Surrogate-model predictions

[estimated r2SCAN+rVV10] orthorhombic MoP2(010) on tetragonal CsN3(101) (remark: this method failed a lab check: work of separation): work of separation = 0.43 J/m^2
[estimated r2SCAN+rVV10] monoclinic CuAl(10-1) on rhombohedral PdCoO2(0001): work of separation = 4.76 J/m^2
[estimated r2SCAN+rVV10] orthorhombic SrSn(001) on rock-salt PaN(111): work of separation = 1.86 J/m^2
[estimated r2SCAN+rVV10] orthorhombic In4Se3(010) on rock-salt MgO(100): work of separation = 0.25 J/m^2
[estimated r2SCAN+rVV10] cubic TiC(100) on half-Heusler YNiSb(110) (remark: this method failed a lab check: work of separation): work of separation = 1.93 J/m^2
[estimated r2SCAN+rVV10] cubic CoSi(110) on hexagonal Nb2GaC(10-10): work of separation = 2.69 J/m^2
[estimated r2SCAN+rVV10] Pnma Ir2Si(010) on Fm-3m BaO(100) (remark: this method failed a lab check: work of separation): work of separation = 0.85 J/m^2
[estimated r2SCAN+rVV10] hexagonal ZrNi3(10-10) on hexagonal ZnO(10-10) (remark: this method failed a lab check: work of separation): work of separation = 2.9 J/m^2